Machine-learned estimates follow: all values approximate what the named method would give, and none is a calculation or measurement. Some random noise has been added.

ML-predicted HSE predicts the binding energy (positive if they attract) (between neutral defects) for interstitial S next to interstitial Zn in 2H-MoS2 (P63/mmc) to be 0.9 eV.
With ML-predicted HSE, the pair binding energy (neutral charge states, negative if unbound) for ML MoTe2 containing an adsorbed Mn atom and an adsorbed Mo atom as nearest neighbours is about -0.1 eV.
Here the pairing energy (neutral defects, energy cost of separating the pair) for a vacancy of Zr next to Be on Si's site in ZrSiO4 (I41/amd) is given by ML-predicted HSE as 0.1 eV.
What does ML-predicted HSE give for the binding energy for neutral defects (energy released on pairing) of a defect pair of a boron atom occupying a hafnium lattice site and a tantalum atom occupying a silicon lattice site in zircon-type HfSiO₄? 5.7 eV.
For a Cl interstitial defect complexed with a Ni interstitial defect in molybdenite (MoS₂) (P6₃/mmc, hexagonal), ML-predicted HSE gives the pairing energy (neutral pair from neutral constituents, > 0 is attractive) as 0.69 eV.
Density functional theory with ML-predicted HSE puts the binding energy E$_b$ (positive means attraction) for neutral pair from neutral constituents for P on B's site next to Sr on B's site in h-BN (P63/mmc) at 4.4 eV.
Based on ML-predicted HSE, the pair dissociation energy (energy needed to split the neutral pair into isolated neutral defects) for a single Sb atom replacing Se and the F-on-Se substitution on neighbouring sites in ML MoSe2 is estimated at 1.40 eV.
